Compound	Symmetry	Theory	Result
HgAg2SiS4	I-4	ML-r2SCANh	clamped-ion dielectric permittivity ε(∞) 6.2
AsTeSe2	P1	ML-r2SCAN and r2SCAN+rVV10	clamped-ion dielectric permittivity ε(∞) 7.9
TiLaSbO6	P312	ML-r2SCAN	ε_elec from r2SCAN 4.2
Al6Ni5O14	C2/m	ML-HSE06	clamped-ion dielectric permittivity ε(∞) 3.5
SnIrNb	F-43m	ML-HSE06	clamped-ion dielectric permittivity ε(∞) 18
SnAg2SrS4	I222	ML-HSE06	clamped-ion dielectric permittivity ε(∞) 5.8
ordered Al0.25In0.75Zn0.75Hg0.25AsSe	C2/c	ML-HSE06	clamped-ion dielectric permittivity ε(∞) 9
alpha-potassium ytterbium tungstate	-	ML-HSE06	clamped-ion dielectric permittivity ε(∞) 3.7
P2O3	Pca21	ML-r2SCAN	clamped-ion dielectric permittivity ε(∞) 3.1
GeSeO4·H2O	C2/c	ML-HSE06	clamped-ion dielectric permittivity ε(∞) 2.8
Zn4Cd2Se3S3	I4mm	ML-r2SCAN	ε_elec from r2SCAN 5.9
Si2Se3S	I212121	ML-r2SCAN and r2SCAN+rVV10	clamped-ion dielectric permittivity ε(∞) 5.4
Ga6AsPSe3S3	Imm2	ML-r2SCAN and r2SCAN+rVV10	clamped-ion dielectric permittivity ε(∞) 7.2
Cd6Te5S	P3m1	ML-HSE06	clamped-ion dielectric permittivity ε(∞) 6.8
SrSbF7	P-1	ML-HSE06	clamped-ion dielectric permittivity ε(∞) 2.1
TaPtFeO6	P-31c	ML-r2SCAN+U and HSE06	clamped-ion dielectric permittivity ε(∞) 6.4
Cu6Li16Te11	R3c	ML-HSE06	clamped-ion dielectric permittivity ε(∞) 6.4
LiFeTi2O6	R3	ML-HSE06	clamped-ion dielectric permittivity ε(∞) 5.1
CoGaMn2I2O12	P1	ML-HSE06	clamped-ion dielectric permittivity ε(∞) 4.3
MnTlSe2Cl	Pnma	ML-r2SCAN+rVV10 and PBEsol+U	clamped-ion dielectric permittivity ε(∞) 11
CdMg2Se3	Cmc2_1	ML-r2SCAN	ε_elec from r2SCAN 4.8
Sn2BaNa6S6	R-3	ML-r2SCAN	ε_elec from r2SCAN 4.4
Ag2CdSnSeS3	Pc	ML-r2SCAN and r2SCAN+rVV10	clamped-ion dielectric permittivity ε(∞) 7.0
Sn7Mn2Sr3Te12	P-4m2	ML-HSE06, on the structure from r2SCAN+rVV10	ε∞ (HSE06) 16
Au3Sn2YBa2Se9	R-3	ML-r2SCAN	ε_elec from r2SCAN 7.7
La2MgO4	Cmce	ML-HSE06	clamped-ion dielectric permittivity ε(∞) 4.1
GaCaRbF6	Imma	ML-HSE06	clamped-ion dielectric permittivity ε(∞) 2.0
ordered Ba3Si0.6Ge0.4TeSe4	Cmcm	ML-HSE06	clamped-ion dielectric permittivity ε(∞) 5.6
Al2MnCaO6	C2/c	ML-HSE06	clamped-ion dielectric permittivity ε(∞) 3.8
HfFeNiAgO5	Pmn2_1	ML-HSE06	clamped-ion dielectric permittivity ε(∞) 4.8
Cs3BP2	C2/c	ML-r2SCAN and r2SCAN+rVV10	clamped-ion dielectric permittivity ε(∞) 4.3
ordered Rb0.5Na0.5NbO3	R3	ML-r2SCAN	ε_elec from r2SCAN 4.4